tetragonal TlZn2InGa2Se8 (I-4) by ML-r²SCAN+rVV10 (remark: without LO-TO splitting) => highest zone-center phonon frequency 253 cm-1
a-Si-B-O-N (cation ratio Si:B = 80:20, N/(N+O) = 0.38) by ML-r²SCAN+rVV10 (remark: a learned potential made the glass) => formation energy -2.1 eV/atom
Rh8Al (I4/mmm) by ML-DFT-r2SCAN => estimated band gap 0.0 eV
RuAl(110) bonded to YAlO3(001) by ML-r²SCAN+rVV10 with HSE06 band edges => electron barrier 3.5 eV
monoclinic Ba2AsO4 (P21/c) by ML-r²SCAN+U (remark: without LO-TO splitting) => highest zone-center phonon frequency 783 cm-1
PdS (P42/m), Cl on S's site by ML-r²SCAN with HSE06 band edges (remark: further charges may be stable) => transition level above valence band (+1/0) 0.8 eV
hexagonal TiAl2B6 (P6/mmm) by ML-DFT-r2SCAN => bulk modulus 215 GPa
cubic Hf2Be13Zn13 (Fm-3c) by ML-DFT-r2SCAN => bulk modulus 123 GPa
GaAs0.6875Sb0.3125/In0.5625Ga0.4375As0.8125Sb0.1875 on AlSb(001) by ML-HSE06+SOC (remark: this method failed a lab check) => hole barrier from the first layer into the second 0.2 eV
TaMo/amorphous HfSiO4 by ML-DFT-r2SCAN (remark: a learned potential made the glass) => unrelaxed work of separation 2.0 J/m²
TiNi deposited on c-BN(110) by ML-DFT-r2SCAN => interface energy 2.7 J/m²
trigonal NaGdCu2Sb2 (P-3m1), (0001) surface plane by ML-RPBE => adsorption energy of S by RPBE -0.5 eV